Calculated results with some random noise added

With approximate HSE06, we obtain for Sr substituting for Hf and one Y atom in place of a host Hf atom on neighbouring sites in polar orthorhombic HfO2 a binding energy of the pair in charge state -1 of 0.45 eV.

With approximate HSE06, we obtain for the Y-on-Al substitution immediately neighbouring a single O vacancy in α-Al2O3 in R-3c (remark: a lower state of Y_Al–v_O(+3) may be missing) an energy of the +3/+2 transition below the conduction band bottom of 8.09 eV.